Estimates, from a fitted model

Columns: ML-estimated Young's modulus [GPa]; ML-estimated mean atomic volume [Å³]; ML-estimated highest zone-center phonon frequency [cm-1]; ML-estimated thermal conductivity [W/(m K)]; ML-estimated formation energy [eV/atom]
Tb2Zr2O7 = 231 13.25 771 1.95 -3.84
Fdd2 VC5Ge8H6 = 44.7 14.18 2145 3.60 0.17
Mn2AgB2 = 218 10.57 738 14.2 -0.18
SiC1.017Al0.0135Co0.0015 = 416 10.42 879 194 -0.34
Zr0.69W0.31C = 456 11.97 662 20.2 -0.79
P42/mnm Ga2.93Ge0.07Fe = 171 16.07 333 3.07 -0.22
Nb6Te5P7 = 181 19.32 424 10.5 -0.67
R-3m B6Co = 361 7.29 1064 34.8 -0.13